Properties predicted by machine learning (not first-principles results):

## Ge2SeTe [P21/m], neutral Te vacancy, Te-rich
ML-r2SCAN+rVV10 results
formation enthalpy: 1.8 eV

## lithium tantalum titanium nitride LiTa$_{4}$Ti$_{2}$N$_{6}$ [P1], neutral titanium vacancy, Ti-rich
ML-DFT (r2SCAN) results
formation enthalpy: 2.4 eV

## Co$_{2}$NbAl intermetallic [Fm$\bar{3}$m], neutral cobalt vacancy, Co-rich
ML-DFT (PBEsol) results
formation enthalpy: 1.7 eV

## tungsten nickel nitride W$_{2}$NiN$_{3}$ [Pma2], neutral nickel vacancy, Ni-rich
ML-DFT (r2SCAN) results
formation enthalpy: 0.7 eV